# Properties predicted by machine learning for real and hypothetical materials (not first-principles results)

According to ML-HSE06 + spin-orbit coupling, an InGaP (In content 31.25%)/ZnSeTe (Te content 31.25%) heterostructure on Ge(110) (remark: this method failed a lab check) has a CBO (ZnSe0.6875Te0.3125 − In0.3125Ga0.6875P) of 0.05 eV.

According to ML-HSE06 + spin-orbit coupling, In0.1875Ga0.8125As0.5625P0.4375/Si0.4375Ge0.5625 on GaAs(001) (remark: this method failed a lab check) has a CBO (Si0.4375Ge0.5625 − In0.1875Ga0.8125As0.5625P0.4375) of -0.22 eV.

According to ML-HSE06 + spin-orbit coupling, MgTe/Hg0.0625Cd0.9375Te on CdTe(001) (remark: this method failed a lab check) has a CBO (Hg0.0625Cd0.9375Te − MgTe) of -1.12 eV.

According to ML-HSE06 + spin-orbit coupling, InSb/MgS0.3125Se0.6875 on GaSb(001) (remark: this method failed a lab check) has a CBO (MgS0.3125Se0.6875 − InSb) of 0.61 eV.

According to ML-HSE06 + spin-orbit coupling, a SiGe (Ge content 25%)/SiSn (Sn content 9.375%) heterostructure on GaAs(110) (remark: this method failed a lab check) has a CBO (Si0.90625Sn0.09375 − Si0.75Ge0.25) of -0.03 eV.

At the ML-HSE06 + spin-orbit coupling level, Si0.875Ge0.0625Sn0.0625/Al0.4375Ga0.5625Sb on In0.25Al0.75Sb(001) (remark: this method failed a lab check) shows a CBO (Al0.4375Ga0.5625Sb − Si0.875Ge0.0625Sn0.0625) of 1.22 eV.

According to ML-HSE06 + spin-orbit coupling, a SiGe (Ge content 84.375%)/Hg0.25Zn0.5Cd0.25S heterostructure on Si(001) (remark: this method failed a lab check) has a CBO (Hg0.25Zn0.5Cd0.25S − Si0.15625Ge0.84375) of -0.49 eV.

At the ML-HSE06 + spin-orbit coupling level, Mg0.125Zn0.875O/In0.25Al0.125Ga0.625N on GaN(0001) (remark: this method failed a lab check) shows a CBO (In0.25Al0.125Ga0.625N − Mg0.125Zn0.875O) of -0.33 eV.

At the ML-HSE06 + spin-orbit coupling level, Si0.4375Ge0.5625/Si0.125Ge0.875 on Si0.75Ge0.25(110) (remark: this method failed a lab check) shows a CBO (Si0.125Ge0.875 − Si0.4375Ge0.5625) of 0.05 eV.

According to ML-HSE06 + spin-orbit coupling, a GaAsSb (Sb content 68.75%)/Ge heterostructure on In0.232Ga0.768As(001) (remark: this method failed a lab check) has a CBO (Ge − GaAs0.3125Sb0.6875) of -0.31 eV.

At the ML-HSE06 + spin-orbit coupling level, an InP/In0.375Al0.625P0.125Sb0.875 heterostructure on In0.1875Ga0.8125Sb(001) (remark: this method failed a lab check) shows a CBO (In0.375Al0.625P0.125Sb0.875 − InP) of 0.96 eV.

At the ML-HSE06 + spin-orbit coupling level, an In0.5625Al0.125Ga0.3125P/In0.3125Al0.4375Ga0.25As heterostructure on GaAs(001) (remark: this method failed a lab check) shows a CBO (In0.3125Al0.4375Ga0.25As − In0.5625Al0.125Ga0.3125P) of -0.06 eV.

At the ML-HSE06 + spin-orbit coupling level, an InAlAs (In content 81.25%)/In0.8125Ga0.1875As0.5Sb0.5 heterostructure on InP(001) (remark: this method failed a lab check) shows a CBO (In0.8125Ga0.1875As0.5Sb0.5 − In0.8125Al0.1875As) of 0.09 eV.

At the ML-HSE06 + spin-orbit coupling level, an InGaP (In content 43.75%)/AlP heterostructure on ZnSe(110) (remark: this method failed a lab check) shows a CBO (AlP − In0.4375Ga0.5625P) of -0.35 eV.

According to ML-HSE06 + spin-orbit coupling, Hg0.625Mg0.375Se/Al0.75Ga0.25As0.4375Sb0.5625 on InP(110) (remark: this method failed a lab check) has a CBO (Al0.75Ga0.25As0.4375Sb0.5625 − Hg0.625Mg0.375Se) of 1.25 eV.

According to ML-HSE06 + spin-orbit coupling, an In0.0625Al0.5Ga0.4375N/InAlN (In content 12.5%) heterostructure on GaN(0001) (remark: this method failed a lab check) has a CBO (In0.125Al0.875N − In0.0625Al0.5Ga0.4375N) of 0.26 eV.